Estimates for ideal, clean interfaces

Q: What does ML-estimated r2SCAN+rVV10 give for I4/mcm CoSn$_2$(100) grown on Immm Nb$_3$B$_4$(001)?
A: The work per unit area to separate the interface into two free surfaces is 2.92 J/m2.